Neural-network predictions for known or invented materials (not first-principles results)

A missing Se atom (VSe) in ordered Hg0.25Cd0.75Se2 (space group R-3) was studied in ML-hybrid DFT (HSE06) (remark: further charges may be stable), where its acceptor ionization energy (0/1−) equals 1.04 eV.
Ga7S10 (space group R32) was studied in ML-r2SCAN and r2SCAN+rVV10, where its ε(0) equals 8.7.
The (001) surface of LiI (space group P4/nmm) was studied in ML-r2SCAN+rVV10, where its ionization energy equals 6.80 eV.
Within an ML model of the study of a defect (r2SCAN, against HSE06's band edges), O on Se's site in AgCuHgSiSe4 (space group I-4) (remark: further charges may be stable) is found to have a defect formation energy E_f (EF at midgap, most favorable chemical potentials) of 1.67 eV.
P42/mnm MgF2(110) on Pbcn CaNb2O6(010) was studied in ML-r2SCAN+rVV10 with HSE06 band edges, where its hole barrier from MgF2 into CaNb2O6 equals -1.98 eV.
Within ML-r2SCAN with HSE06's shift, La/P-doped SiO2 glass (5 cation % La and 4 cation % P) (remark: a learned potential made the glass; this method failed a lab check) is found to have a predicted optical band gap (Tauc) of 7.01 eV.
the In0.5Al0.125Ga0.375As–GaSb0.875As0.125 heterointerface on In0.6Ga0.4As(001) was studied in ML-HSE06 + spin-orbit coupling (remark: this method failed a lab check), where its electron barrier from In0.5Al0.125Ga0.375As into GaAs0.125Sb0.875 equals 0.62 eV.
Mn3Fe2O9 (space group P6_3mc) was studied in ML-r2SCAN+U, where its shear elastic modulus equals 85 GPa.
Al2Na3N3 (space group Cmcm) was studied in ML-hybrid DFT (HSE06), where its predicted electronic band gap equals 2.90 eV.
amorphous Ge53Sb14Te33 was studied in ML-r2SCAN+rVV10 (remark: a learned potential made the glass), where its Young's modulus E equals 38.5 GPa.
Within ML-r2SCAN+rVV10, LaCo2As3 (space group C2/c) is found to have an ωp of 2.51 eV.
A dilute Ga solute in Mn (space group P6_3/mmc) was studied in ML-DFT (r2SCAN), where its solution enthalpy referenced to the pure solute element equals -0.63 eV.
Sn3PtSr (space group I4mm) was studied in ML-DFT (r2SCAN), where its average linear thermal expansivity at T = 300 K equals 14.1 ×10⁻⁶ K⁻¹.
SmMn7O12 (space group Im-3) was studied in ML-r2SCAN+U, where its ωp equals 2.70 eV.
Cu4As2O9 (space group P-3c1) was studied in ML-hybrid DFT (HSE06), where its high-frequency relative permittivity equals 4.70.
Na2Tl4Cd3O6 (space group P-1) was studied in ML-DFT (r2SCAN), where its isotropic average of the lattice thermal conductivity tensor at 300 K without isotopic disorder (phonon Boltzmann equation, r2SCAN meta-GGA) equals 0.94 W m-1 K-1.
a 4H-SiC channel with an a-Hf0.9P0.1O2.05 dielectric was studied in ML-r2SCAN with hybrid band edges (remark: a learned potential made the glass; this method failed a lab check), where its electron injection barrier equals 1.18 eV.
The (10-14) surface of ordered Zn0.5Cd0.5O (space group R-3m) was studied in ML-r2SCAN+rVV10, where its ionization energy equals 4.97 eV.
A neutral As vacancy in BaMnRhAs2 (space group I-4m2) (As-rich) was studied in ML-DFT (r2SCAN), where its formation enthalpy equals 2.68 eV.
Within an ML model of a dielectric-dependent hybrid + spin-orbit coupling, the silver tantalate–K0.5Ag0.5Ta0.75Sb0.25O3 heterointerface on Ba0.5Sr0.5Hf0.5Sn0.5O3(001) (remark: this method failed a lab check) is found to have an electron barrier from AgTaO3 into K0.5Ag0.5Ta0.75Sb0.25O3 of 0.04 eV.
F-43m SiGe(110) on P-4m2 InGaAs2(112) [zincblende (110)] was studied in ML-r2SCAN+rVV10 with HSE06 band edges, where its hole barrier from SiGe into InGaAs2 equals 0.29 eV.
Within ML-DFT (r2SCAN), crystalline W3Pt/a-ZrO2, with 4.5 O/nm² at the interface (remark: a learned potential made the glass) is found to have an unrelaxed work of adhesion of 3.33 J/m².
Hg3Sr2S5 (space group R-3m) was studied in ML-DFT (r2SCAN), where its heat of formation equals -1.04 eV atom⁻¹.
the Ga0.75In0.25P–Al0.75Ga0.25As0.875P0.125 heterointerface on GaAs(001) was studied in ML-HSE06 + spin-orbit coupling (remark: this method failed a lab check), where its electron barrier from In0.25Ga0.75P into Al0.75Ga0.25As0.875P0.125 equals -0.05 eV.